{"compound": "CaMg2N2(0001)/Zn2SnO4(100) [spinel (110)]", "method": "ML-r²SCAN+rVV10 with HSE06 band edges", "valence band step from Zn2SnO4 to CaMg2N2 [eV]": 1.85}
{"compound": "CaZrO3(010)/BaPdS2(110)", "method": "ML-r²SCAN+rVV10 with HSE06 band edges", "valence band step from BaPdS2 to CaZrO3 [eV]": -2.24}
{"compound": "CaZrO3(100)/SrHfO3(010)", "method": "ML-r²SCAN+rVV10 with HSE06 band edges", "valence band step from SrHfO3 to CaZrO3 [eV]": -0.09}
{"compound": "CaO(100)/CaMgC2O6(10-11)", "method": "ML-r²SCAN+rVV10 with HSE06 band edges", "valence band step from CaMgC2O6 to CaO [eV]": 2.14}
{"compound": "ErAuSn(100)/Ge(100), coincidence cell 2", "method": "ML-r²SCAN+rVV10 with HSE06 band edges", "remark": "4f levels left out", "valence band step from Ge to ErAuSn [eV]": 0.12}
{"compound": "SrBi2Ta2O9(110)/Sr2TiO4(001)", "method": "ML-r²SCAN+rVV10 with HSE06 band edges", "valence band step from Sr2TiO4 to SrBi2Ta2O9 [eV]": -0.53}
{"compound": "SiSe2(110)/Sr2Nb2O7(010), coincidence cell 2", "method": "ML-r²SCAN+rVV10 with HSE06 band edges", "valence band step from Sr2Nb2O7 to SiSe2 [eV]": 1.12}
{"compound": "TiO2(100) [P42/mnm]/As2TeO6(001) [P21212]", "method": "ML-r²SCAN+rVV10 with HSE06 band edges", "valence band step from As2TeO6 to TiO2 [eV]": -0.36}
{"compound": "MgRh2O4(100)/tetragonal BaTiO3(100), coincidence cell 4", "method": "ML-r²SCAN+rVV10 with HSE06 band edges", "valence band step from BaTiO3 to MgRh2O4 [eV]": 0.33}
{"compound": "hexagonal BN(0001)/InNbO4(010)", "method": "ML-r²SCAN+rVV10 with HSE06 band edges", "valence band step from InNbO4 to BN [eV]": 1.10}
{"compound": "MgGeN2(010)/CaCd2As2(0001)", "method": "ML-r²SCAN+rVV10 with HSE06 band edges", "valence band step from CaCd2As2 to MgGeN2 [eV]": -1.91}
{"compound": "MgS(100)/BaS(100)", "method": "ML-r²SCAN+rVV10 with HSE06 band edges", "valence band step from BaS to MgS [eV]": 0.00}
{"compound": "LiOH(001)/MoO3(100)", "method": "ML-r²SCAN+rVV10 with HSE06 band edges", "valence band step from MoO3 to LiOH [eV]": 2.12}
{"compound": "Cu2ZnGeS4(001)/K2HgO2(001)", "method": "ML-r²SCAN+rVV10 with HSE06 band edges", "valence band step from K2HgO2 to Cu2ZnGeS4 [eV]": 1.20}
{"compound": "InI(111)/CaZn2P2(0001)", "method": "ML-r²SCAN+rVV10 with HSE06 band edges", "valence band step from CaZn2P2 to InI [eV]": -0.24}
{"compound": "KCl(100)/Ag2ZnSnS4(110)", "method": "ML-r²SCAN+rVV10 with HSE06 band edges", "valence band step from Ag2ZnSnS4 to KCl [eV]": -2.01}
{"compound": "ZnF2(100)/Ag2ZnSiS4(010)", "method": "ML-r²SCAN+rVV10 with HSE06 band edges", "valence band step from Ag2ZnSiS4 to ZnF2 [eV]": -3.33}
{"compound": "LaInO3(100)/Gd3NbO7(111)", "method": "ML-r²SCAN+rVV10 with HSE06 band edges", "remark": "4f levels left out", "valence band step from Gd3NbO7 to LaInO3 [eV]": -0.24}
{"compound": "Si2N2O(110)/CuScO2(11-20)", "method": "ML-r²SCAN+rVV10 with HSE06 band edges", "valence band step from CuScO2 to Si2N2O [eV]": -1.05}
{"compound": "Ba2MgWO6(110)/cubic CdS(110)", "method": "ML-r²SCAN+rVV10 with HSE06 band edges", "valence band step from CdS to Ba2MgWO6 [eV]": -1.14}
{"compound": "I41/amd HfSiO4(101) on P-43m Cu3VS4(100)", "method": "ML-r²SCAN+rVV10 with HSE06 band edges", "valence band step from Cu3VS4 to HfSiO4 [eV]": -1.71}
{"compound": "CuAlSe2(110)/cubic ZrO2(110), coincidence cell 3", "method": "ML-r²SCAN+rVV10 with HSE06 band edges", "valence band step from ZrO2 to CuAlSe2 [eV]": 3.11}
{"compound": "Dy2O2Te(101)/perovskite CaSnO3(001), coincidence cell 4", "method": "ML-r²SCAN+rVV10 with HSE06 band edges", "remark": "4f levels left out", "valence band step from CaSnO3 to Dy2O2Te [eV]": 3.13}
{"compound": "Gd3NbO7(100)/BaMgF4(010)", "method": "ML-r²SCAN+rVV10 with HSE06 band edges", "remark": "4f levels left out", "valence band step from BaMgF4 to Gd3NbO7 [eV]": 3.46}
{"compound": "MgB4(101)/CuInTe2(110)", "method": "ML-r²SCAN+rVV10 with HSE06 band edges", "valence band step from CuInTe2 to MgB4 [eV]": 0.70}
{"compound": "SiGe(110)/hexagonal Si3N4(10-10)", "method": "ML-r²SCAN+rVV10 with HSE06 band edges", "valence band step from Si3N4 to SiGe [eV]": 2.13}
{"compound": "NaErS2(10-14)/SrTiO3(110), coincidence cell 2", "method": "ML-r²SCAN+rVV10 with HSE06 band edges", "remark": "4f levels left out", "valence band step from SrTiO3 to NaErS2 [eV]": 1.89}
{"compound": "hexagonal CdSe(10-10)/Bi2S3(100)", "method": "ML-r²SCAN+rVV10 with HSE06 band edges", "valence band step from Bi2S3 to CdSe [eV]": 0.45}
{"compound": "K2Te(110)/GaP(100)", "method": "ML-r²SCAN+rVV10 with HSE06 band edges", "valence band step from GaP to K2Te [eV]": -0.64}
{"compound": "RbHoSe2(10-11)/SnO2(100)", "method": "ML-r²SCAN+rVV10 with HSE06 band edges", "remark": "4f levels left out", "valence band step from SnO2 to RbHoSe2 [eV]": 2.76}
{"compound": "BaI2(101)/ZnSe(110)", "method": "ML-r²SCAN+rVV10 with HSE06 band edges", "valence band step from ZnSe to BaI2 [eV]": -0.70}
{"compound": "AlF3(10-14)/cubic GeTe(100)", "method": "ML-r²SCAN+rVV10 with HSE06 band edges", "valence band step from GeTe to AlF3 [eV]": -7.25}